A fitted model's guesses (not first-principles results):

With ML-r²SCAN+U shifted to the HSE06 gap, we obtain for CsTl2V3F12 (space group R-3m) a Abbe number of 40.6. Calculations on orthorhombic magnesium tellurite (space group Pnma, #62) with ML-r²SCAN+U shifted to the HSE06 gap yield a Abbe number of 27.6. Calculations on orthorhombic O13P4Y2 (space group C2221, #20) with ML-r²SCAN+rVV10 shifted to the HSE06 gap yield a Abbe number of 74. With ML-r²SCAN shifted to the HSE06 gap with spin–orbit coupling, we obtain for trigonal BrCl3H2Y2 (space group P3m1, #156) a Abbe number of 27.4. With ML-r²SCAN+rVV10 shifted to the HSE06 gap, we obtain for CdCa3Te4 (space group P-1) a Abbe number of 8.3. With ML-r²SCAN+rVV10 shifted to the HSE06 gap, we obtain for monoclinic F10Hf2O2Sr2 (space group C2/m, #12) a Abbe number of 82. With ML-r²SCAN shifted to the HSE06 gap, we obtain for cubic rubidium magnesium hydride (space group Pm-3m, #221) a Abbe number of 25.5. Calculations on X2-type Dy2O5Si with ML-r²SCAN shifted to the HSE06 gap with spin–orbit coupling yield a Abbe number of 54.6. With ML-r²SCAN+rVV10 shifted to the HSE06 gap, we obtain for C11H10Sn2O5 (space group P-1) a Abbe number of 18.0. With ML-r²SCAN+rVV10 shifted to the HSE06 gap, we obtain for monoclinic NaPSe4Zn (space group P21/m, #11) a Abbe number of 10.6. With ML-r²SCAN shifted to the HSE06 gap, we obtain for orthorhombic CaH6Li4 (space group Cmcm, #63) a Abbe number of 18.7. Calculations on B6H6BrN (space group Pnma) with ML-r²SCAN+rVV10 shifted to the HSE06 gap yield a Abbe number of 32.2. With ML-r²SCAN+rVV10 shifted to the HSE06 gap, we obtain for triclinic C22H22F2CuN2O8Mo2 (space group P-1, #2) a Abbe number of 26.7. Calculations on Ac2AlFe3Sb2O12 (space group P-1) with ML-r²SCAN+U shifted to the HSE06 gap yield a Abbe number of 16.0. Calculations on monoclinic C12H15BrO (space group P21, #4) with ML-r²SCAN+rVV10 shifted to the HSE06 gap yield a Abbe number of 30.7. With ML-r²SCAN+rVV10 shifted to the HSE06 gap, we obtain for rhombohedral Cd3I8Sr (space group R-3m, #166) a Abbe number of 16.7. With ML-r²SCAN shifted to the HSE06 gap, we obtain for monoclinic Al2CdF8 (space group C2/c, #15) a Abbe number of 110. Calculations on orthorhombic Hf7O32Sn8Ti (space group Fmmm, #69) with ML-r²SCAN shifted to the HSE06 gap yield a Abbe number of 36.7. With ML-r²SCAN shifted to the HSE06 gap, we obtain for RaSr2HfO5 (space group Immm) a Abbe number of 40.2. With ML-r²SCAN shifted to the HSE06 gap, we obtain for trigonal AlMgS5ScZn (space group P3m1, #156) a Abbe number of 14.2. Calculations on triclinic C15H11ClSi2 (space group P-1, #2) with ML-r²SCAN+rVV10 shifted to the HSE06 gap yield a Abbe number of 18.5. Calculations on NaGaNi2F8 (space group P2) with ML-r²SCAN+U shifted to the HSE06 gap yield a Abbe number of 75. With ML-r²SCAN shifted to the HSE06 gap, we obtain for monoclinic yttrium tungstate (space group C2/c, #15) a Abbe number of 34.1. Calculations on hexagonal Mn3O8Ti (space group P63mc, #186) with ML-r²SCAN+U shifted to the HSE06 gap yield a Abbe number of 12.7. With ML-r²SCAN+rVV10 shifted to the HSE06 gap, we obtain for tetragonal BaF2I2Rb2 (space group I4/mmm, #139) a Abbe number of 32.7. Calculations on tetragonal F4SbTl (space group I41md, #109) with ML-r²SCAN shifted to the HSE06 gap yield a Abbe number of 26.8. Calculations on orthorhombic Fr4Np3O10 (space group Cmmm, #65) with ML-r²SCAN+U shifted to the HSE06 gap yield a Abbe number of 19.5. With ML-r²SCAN+rVV10 shifted to the HSE06 gap, we obtain for monoclinic C6H16Cl2N2O3 (space group P21, #4) a Abbe number of 59.6. With ML-r²SCAN shifted to the HSE06 gap, we obtain for SrHPSe4 (space group R-3) a Abbe number of 9.2. With ML-r²SCAN shifted to the HSE06 gap, we obtain for orthorhombic N4Rb5Re (space group Pmmn, #59) a Abbe number of 12.0. Calculations on tetragonal ClH2LaO2 (space group I4/mmm, #139) with ML-r²SCAN+rVV10 shifted to the HSE06 gap yield a Abbe number of 50.6. Calculations on monoclinic F8RuZn2 (space group C2/m, #12) with ML-r²SCAN+U shifted to the HSE06 gap yield a Abbe number of 32.8.